| crystal | space group | theory | hole polaron binding [meV] |
|---|---|---|---|
| Ga2Al2As2O9 | Pbam | ML-r²SCAN | 401 |
| Al1 Bi1 Ga2 S6 | No. 15 | ML-r²SCAN | 80 |
| Cu1 Ga2 Rb1 S4 | No. 63 | ML-r²SCAN | 68 |
| O7 V1 Y3 | No. 2 | ML-r²SCAN | 338 |
| Al1 Mg1 Sc1 Se5 Zn1 | No. 160 | ML-r²SCAN | 50 |
| Fe1 O6 Si2 Sr1 | No. 60 | ML-r2SCAN+rVV10 and r2SCAN | 392 |
| Au3NbTe4 | P-43m | ML-r2SCAN+rVV10 and r2SCAN | 1.77 |
| Ge2SeS | P21/m | ML-r2SCAN+rVV10 and r2SCAN | 21.0 |
| Sr2NF | R3m | ML-r²SCAN | 368 |
| SrAs | P-62m | ML-r2SCAN+rVV10 and r2SCAN | 22.7 |
| Be3 Dy6 Mg3 Se16 Zn1 | No. 2 | ML-r2SCAN+rVV10 and r2SCAN | 47 |
| Ca3Mg5Si6Sb4P12 | C2/c | ML-r²SCAN | 18.0 |
| GaGe3N5 | Pnma | ML-r²SCAN | 151 |
| ordered CuAlTe1.5Se0.5 | No. 5 | ML-r2SCAN+rVV10 and r2SCAN | 9.7 |
| LiBa4GaSb4 | I222 | ML-r2SCAN+rVV10 and r2SCAN | 14.9 |
| SrUO4 | Pbcm | ML-r²SCAN | 272 |
| Fe1 O3 Rh1 | No. 26 | ML-r²SCAN | 69 |
| C1 Dy2 N2 S2 | No. 164 | ML-r²SCAN | 132 |
| Br1 Gd3 O8 Si2 | No. 34 | ML-r²SCAN | 290 |
| Bi2 Mg1 O4 | No. 80 | ML-r²SCAN | 201 |
| La4N2S3 | Pnnm | ML-r²SCAN | 113 |
| half-Heusler HoNiSb | - | ML-r²SCAN | 3.0 |
| Ag1 Pa1 Pb2 S5 | No. 36 | ML-r2SCAN+rVV10 and r2SCAN | 47 |
| LiTaCoGa | F-43m | ML-r²SCAN | 10.2 |